Machine-learning estimates, not calculations

When a Fe atom at an interstitial site beside Se substituting for Si in diamond cubic Si is calculated with surrogate HSE06, the pair binding energy for a Fermi level at the conduction band's bottom is 0.57 eV.
We ran estimated HSE06 on the Nb_Hf-V_Hf complex in polar orthorhombic HfO2 and found that its fixed-charge binding energy (q = -4) is 0.33 eV.
When Hf on Ga's site next to Mn on Ga's site in wurtzite GaN [P63mc] is calculated with surrogate HSE06, the binding energy (positive if they attract) (Hf_Ga(+1) + Mn_Ga(0) → Hf_Ga–Mn_Ga(+1)) is 0.22 eV.
When the Mg_W substitutional defect as a nearest neighbour of the Ca_W substitutional defect in 2H-WSe2 [P63/mmc] is calculated with surrogate HSE06, the binding energy of the pair in charge state 0 is 1.76 eV.
We ran ML-predicted HSE06 on a Ti atom occupying a Zn site beside S in place of one O atom in wurtzite ZnO and found that its charge-conserving binding energy for S_O(0) + Ti_Zn(+1) → S_O–Ti_Zn(+1) is -0.08 eV.
We ran ML-predicted HSE06 on a N vacancy paired with an extra, interstitial F atom in zinc-blende BN and found that its energy lowering upon pairing, v_N(+1) + F_i(0) → v_N–F_i(+1) is 3.96 eV.
We ran surrogate HSE06 on B on Sn's site next to Zr on Sn's site in rutile SnO2 [P42/mnm] and found that its binding energy for E_F pinned at the conduction band's bottom is 0.27 eV.
When O in place of one C atom next to interstitial Be in 4H-SiC [P63mc] is calculated with surrogate HSE06, the binding energy, neutral complex from neutral partners is 1.34 eV.
We ran estimated HSE06 on a Br_O substitution next to chlorine in place of one oxygen atom in anatase TiO2 and found that its complex binding energy, Br_O(+1) + Cl_O(+1) → Br_O–Cl_O(+2) is -0.04 eV.
We ran estimated HSE06 on K on the Al site next to N in place of one Al atom in wurtzite AlN and found that its binding energy when E_F lies at the conduction band's bottom is -1 eV.
When substitutional phosphorus on the oxygen sublattice beside germanium on the zirconium site in monoclinic ZrO2 is calculated with estimated HSE06, the fixed-charge binding energy for Ge_Zr(0) + P_O(-1) → Ge_Zr–P_O(-1) is 1.53 eV.
We ran estimated HSE06 on a complex of Ge occupying one Ga site and substitutional Lu on the Ga site at nearest-neighbour separation in β-Ga2O3 and found that its pair binding energy at total charge +1 is 0.03 eV.
When the Si_In-Co_i pair in ZB InP is calculated with ML-predicted HSE06, the binding energy for all-neutral constituents is -0.29 eV.
When an interstitial beryllium atom complexed with an interstitial vanadium atom in C [Fd-3m] is calculated with ML-HSE06, the binding energy (positive if they attract) (Be_i(0) + vanadium_i(0) → Be_i–vanadium_i(0)) is 2.38 eV.
We ran ML-HSE06 on a nearest-neighbor pair of magnesium in place of one gallium atom and substitutional lithium on the gallium sublattice in ZB GaAs and found that its complex binding energy, Li_Ga(-1) + Mg_Ga(-1) → Li_Ga–Mg_Ga(-2) is -0.13 eV.
When substitutional Ge on the Si site with Nb occupying one Si site as its nearest neighbour in beta-Si3N4 is calculated with estimated HSE06, the fixed-charge binding energy for Ge_Si(0) + Nb_Si(+1) → Ge_Si–Nb_Si(+1) is 0.02 eV.